1. HfZr2Ni (Cmcm, orthorhombic): ML-r2SCAN meta-GGA B0 112 GPa